Machine-learning estimates, not calculations

We ran surrogate r2SCAN+rVV10 on P4/mmm CoPt(001) deposited on P42/mnm MnF2(101) (remark: this method failed a lab check: work of separation) and found that its interface separation energy is 1.11 J/m^2. When W-terminated WC(0001) with a Sc(0001) overlayer is calculated with surrogate r2SCAN+rVV10 (remark: this method has passed no lab check, and failed one on pairs that react), the work of interfacial separation per unit area is 4.1 J/m^2. We ran surrogate r2SCAN+rVV10 on Pm-3m TmAu(111) deposited on Fm-3m Ni(111) and found that its interface separation energy is 3.25 J/m^2. When Fm-3m Au(111) deposited on Im-3m V(111) is calculated with surrogate r2SCAN+rVV10, the interface separation energy is 3.57 J/m^2. We ran surrogate r2SCAN+rVV10 on Fm-3m RbCl(100) on Pm-3m K3AuO(100) and found that its interface separation energy is 0.23 J/m^2. We ran surrogate r2SCAN+rVV10 on Pm-3m LuMg(100) deposited on Pm-3m SrHg(100) and found that its interface separation energy is 2.24 J/m^2. We ran surrogate r2SCAN+rVV10 on Cmcm ZrTe5(010) on R-3m LiPb(10-11) and found that its interface separation energy is 1.02 J/m^2. When P21/c Ca3WO6(001) deposited on Pmc21 AlInN2(100) [wurtzite (11-20)] is calculated with surrogate r2SCAN+rVV10, the interface separation energy is 2.85 J/m^2. We ran surrogate r2SCAN+rVV10 on R-3m NiCl2(0001) deposited on F-43m BN(110) and found that its interface separation energy is 0.28 J/m^2. We ran surrogate r2SCAN+rVV10 on Pa-3 MgTe2(100) deposited on I-42m Zr3GeO8(001) and found that its interface separation energy is 0.63 J/m^2. When Pm-3m Cu3Au(111) deposited on Im-3m Li(110) is calculated with surrogate r2SCAN+rVV10, the interface separation energy is 2.15 J/m^2. When Fm-3m La(111) deposited on I4/mcm CuAl2(101) is calculated with surrogate r2SCAN+rVV10, the interface separation energy is 2.47 J/m^2. When Pmmn Cu3Al(100) deposited on Im-3m Mo(111) is calculated with surrogate r2SCAN+rVV10, the interface separation energy is 3.56 J/m^2. When Cu(001) on TiSi(110) (FeB structure) is calculated with surrogate r2SCAN+rVV10 (remark: this method has passed no lab check, and failed one on pairs that react), the work of interfacial separation per unit area is 2.95 J/m^2. When Pm-3m TmMg(110) deposited on R-3m Sb(0001) is calculated with surrogate r2SCAN+rVV10, the interface separation energy is 1.53 J/m^2. We ran surrogate r2SCAN+rVV10 on Fm-3m K2PdCl6(111) on Pnma TaVO5(010) and found that its interface separation energy is 0.19 J/m^2. We ran surrogate r2SCAN+rVV10 on I4/mmm La2BiO2(101) deposited on P63/mmc BaAgSb(10-12) (remark: this method failed a lab check: work of separation) and found that its interface separation energy is 0.95 J/m^2. We ran surrogate r2SCAN+rVV10 on Fm-3m YB12(111) deposited on P3121 IrGe4(0001) and found that its interface separation energy is 2.96 J/m^2. We ran surrogate r2SCAN+rVV10 on Fddd TiSi2(111) deposited on Pnma Ni2Si(001) and found that its interface separation energy is 3.36 J/m^2. When Pm-3m VTc(110) deposited on P43212 ZnP2(001) is calculated with surrogate r2SCAN+rVV10 (remark: this method failed a lab check: work of separation), the interface separation energy is 2.28 J/m^2. When C2/m As2Te3(001) deposited on P4/mmm Ca3BN3(110) is calculated with surrogate r2SCAN+rVV10, the interface separation energy is 0.68 J/m^2. When YF3(001) with a Ca(111) overlayer is calculated with surrogate r2SCAN+rVV10 (remark: this method failed a lab check: a work of adhesion's change between two substrates), the work of interfacial separation per unit area is 1 J/m^2. When P63/mmc Zr(10-11) on Pnma TiSi(110) is calculated with surrogate r2SCAN+rVV10, the interface separation energy is 3.52 J/m^2. We ran surrogate r2SCAN+rVV10 on Fm-3m TaN(100) deposited on I4/mmm Ba3In2O6(001) (remark: this method failed a lab check: work of separation) and found that its interface separation energy is 1.38 J/m^2. We ran surrogate r2SCAN+rVV10 on Pm-3m HoHg(100) deposited on I41/a BaMoO4(001) (remark: this method failed a lab check: work of separation) and found that its interface separation energy is 1.97 J/m^2. When Pbam Ru5Si3(100) deposited on I4/m Hf5Te4(110) is calculated with surrogate r2SCAN+rVV10, the interface separation energy is 2.51 J/m^2. We ran surrogate r2SCAN+rVV10 on Fd-3m LiZn(110) on P6/mmm NbB2(10-11) and found that its interface separation energy is 2.36 J/m^2. We ran surrogate r2SCAN+rVV10 on P6/mmm LaCu2(10-11) deposited on Pnma PbBr2(001) (remark: this method failed a lab check: work of separation) and found that its interface separation energy is 1.12 J/m^2. When BeO(11−20) with a La(111) overlayer is calculated with surrogate r2SCAN+rVV10 (remark: this method failed a lab check: a work of adhesion's change between two substrates), the work of interfacial separation per unit area is 1.02 J/m^2. When Pm-3m PrMg(100) on P-3m1 NiTe2(0001) is calculated with surrogate r2SCAN+rVV10, the interface separation energy is 2.16 J/m^2. When P4/nmm BaZrN2(001) deposited on I-42d MgSiAs2(001) is calculated with surrogate r2SCAN+rVV10, the interface separation energy is 1.45 J/m^2. We ran surrogate r2SCAN+rVV10 on I41md NbAs(001) deposited on P-3m1 Ag2F(01-11) and found that its interface separation energy is 3.18 J/m^2.